Crystal, Functional, Remark, Barrier height for holes going from GaAs0.1875P0.8125 to AlAs0.8125Sb0.1875 [eV]
GaAs0.1875P0.8125/AlAs0.8125Sb0.1875 on GaAs(001), ML-HSE06+SOC, this method failed a lab check, -0.04